Estimates, from a fitted model

At ambient conditions the ML-estimated thermal conductivity λ of neodymium gadolinium aluminum oxide (Nd0.26Gd0.74AlO3) is 5.8 W/(m K).

At ambient conditions the ML-estimated bulk modulus of copper cobalt sulfide (Cu1.16Co0.84S2) is 105 GPa.

At ambient conditions the ML-estimated modulus of rigidity of iron carbide (Fe4C3) is 111 GPa.

At ambient conditions the ML-estimated enthalpy of formation from the elements of Ce3Y10Ir6 is -0.55 eV per atom.